Estimates, from a fitted model

# ML-estimated compression modulus [GPa]; ML-estimated enthalpy of formation [eV/atom]
Y2Zr4N6C = 204, -1.80
LuMn12 (space group I4/mmm) = 118, -0.05
PdAs1.84P0.16 = 134, -0.35
LiCe2P3 = 72, -1.35
Sr2In = 23.6, -0.39
Ir0.84Os0.16 = 351, 0.00
Ta0.79Cr0.21 (space group Im-3m) = 202, 0.00
lanthanum dodecaboride = 214, -0.33
Sr2BiO4 = 110, -2.35
tantalum monosulfide = 191, -0.92
ordered CeSn0.5Ge0.5 = 61, -0.86
TeFe2 = 62, -0.09
CeSn12Ru4 = 98, -0.29
MnSbSe3 = 33.9, -0.48
Cu1.8Se0.08S0.92 (space group R-3m) = 84, -0.26
B6Sb = 148, -0.11
CaFe2O3.95P0.05 = 166, -2.21
Eu2Tm4TiCu4O15 = 156, -2.88
Fe(BrO3)3 = 33.0, -0.25
NaSe3 = 17.0, -0.48
SrHf(PSe4)2 = 26.3, -0.86
Ta0.75Sc0.25 = 142, 0.01
Al9Ni13 = 161, -0.56
Tb2Ti2S7 (space group Fd-3m) = 90, -1.86